Surrogate-model predictions for possibly hypothetical materials (not simulated directly):

Crystal & Method & Remark & Unrelaxed work of separation [J/m²] \\
\hline
crystalline V3MoN4 on amorphous Al2O3 with 7 O/nm² between them & ML-DFT-r2SCAN & a learned potential made the glass & 2.9 \\
HfSiO$_{4}$ with a crystalline Lu$_{3}$Re metal gate, with 7 O/nm² at the interface & ML-DFT-r2SCAN & a learned potential made the glass & 3.0 \\
Ru3W on amorphous Al2O3 with 2 O/nm² between them & ML-DFT-r2SCAN & a learned potential made the glass & 1.8 \\
SiO$_{2}$ with a TiLa metal gate & ML-DFT-r2SCAN & a learned potential made the glass & 2.6 \\
Nb3Lu on amorphous HfO2 & ML-DFT-r2SCAN & a learned potential made the glass & 3.5 \\
Al$_{2}$O$_{3}$ with a largely disordered PbTa metal gate, with 2 O/nm² at the interface & ML-DFT-r2SCAN & a learned potential made the glass & 1.4 \\
Al$_{2}$O$_{3}$ with a Ru$_{3}$Cd metal gate & ML-DFT-r2SCAN & a learned potential made the glass & 0.8 \\
HfSiO$_{4}$ with a Hf$_{3}$Pt metal gate & ML-DFT-r2SCAN & a learned potential made the glass & 2.9 \\